Machine-learning estimates, not calculations

monoclinic HfO2 (P21/c), Lu on Hf's site next to interstitial Fe by ML-predicted HSE06 => complex binding energy (energy cost of separating the pair) for Lu<sub>Hf</sub><sup>-1</sup> + Fe<sub>i</sub><sup>+3</sup> → (Lu<sub>Hf</sub>–Fe<sub>i</sub>)<sup>+2</sup> 0.94 eV